Formula & Symmetry & Theory & Result \\
\hline
Li6Si2O7 & P-421m & ML-HSE06 & electronic dielectric constant 2.51 \\
FeScO3 & Pnma & ML-r2SCAN+U and HSE06 & electronic dielectric constant 5.26 \\
Lu$_4$Sc$_4$GaAl$_7$Se$_{24}$ & I4$_1$/a & ML-HSE06 & electronic dielectric constant 6.94 \\
EuHCl & P4/nmm & ML-HSE06 & electronic dielectric constant 3.97 \\
Cs$_2$Al$_2$Si$_3$O$_{10}$ & Fdd2 & ML-r2SCAN & electronic dielectric constant 2.41 \\
Sr$_6$ZrO$_8$ & Fm$\bar{3}$m & ML-r2SCAN & electronic dielectric constant 3.37 \\
BaV$_2$O$_6$ & Pnma & ML-HSE06 & electronic dielectric constant 4.02 \\
Na$_4$Li$_3$AgS$_4$ & F23 & ML-HSE06 & electronic dielectric constant 3.85 \\
CrGe2O4 & Pnna & ML-HSE06 & electronic dielectric constant 4.33 \\
CaLaFeSnO$_6$ & Pc & ML-HSE06, on the structure from r2SCAN+U & electronic dielectric constant 4.43 \\
LaV$_3$O$_9$ & C222$_1$ & ML-r2SCAN & r2SCAN high-frequency relative permittivity 3.66 \\
Ge$_2$TeSe$_3$ & Cm & ML-r2SCAN and r2SCAN+rVV10 & electronic dielectric constant 6.79 \\
La3AlBS7 & P21 & ML-r2SCAN and PBEsol+U & electronic dielectric constant 6.84 \\
Co(O$_2$)F$_3$ & P$\bar{1}$ & ML-r2SCAN+rVV10 and HSE06 & electronic dielectric constant 2.48 \\
BaRuF$_6$ & R$\bar{3}$ & ML-HSE06 & electronic dielectric constant 2.57 \\
Na$_3$In$_3$Ge$_2$Se$_{10}$ & Cc & ML-HSE06 & electronic dielectric constant 5.28 \\